Machine-learning estimates, not calculations

{"compound": "zinc-blende ZnSe", "space_group": "F-43m", "system": "In_Zn-Mo_Zn complex", "method": "ML-HSE06", "binding energy in the neutral charge state [eV]": 0.5}
{"compound": "wurtzite GaN", "system": "complex of substitutional C on the N sublattice and Ni in place of one Ga atom", "method": "ML-estimated HSE06", "binding energy (positive if they attract) (C_N(+3) + Ni_Ga(+1) → C_N–Ni_Ga(+4)) [eV]": 2.68}